Machine-learning estimates for possibly hypothetical materials

[ML-r²SCAN shifted to the HSE06 gap] CsAg3O2 [C2/m, No. 12]: threshold energy for direct absorption of 10 per micrometer = 2.8 eV
[ML-r²SCAN+rVV10 shifted to the HSE06 gap] Na2AgBiP6 [R3]: threshold energy for direct absorption of 10 per micrometer = 2.0 eV
[ML-r²SCAN+rVV10 shifted to the HSE06 gap] PuCd17Hg6O2F46 [P-1, No. 2]: threshold energy for direct absorption of 10 per micrometer = 5.6 eV
[ML-r²SCAN+rVV10 shifted to the HSE06 gap] C30H28N4 [P-1, No. 2]: threshold energy for direct absorption of 10 per micrometer = 3.7 eV
[ML-r²SCAN shifted to the HSE06 gap] P2OF5 [C2/m, No. 12]: threshold energy for direct absorption of 10 per micrometer = 6.7 eV
[ML-r²SCAN+rVV10 shifted to the HSE06 gap] Cs2TiCl4F2 [I4/mmm, No. 139]: threshold energy for direct absorption of 10 per micrometer = 4.1 eV
[ML-r²SCAN shifted to the HSE06 gap+SOC] Rb2GdP2S7 [C2, No. 5]: threshold energy for direct absorption of 10 per micrometer = 4.2 eV
[ML-r²SCAN+rVV10 shifted to the HSE06 gap] K3Tb2Br9 [R-3c]: threshold energy for direct absorption of 10 per micrometer = 5.5 eV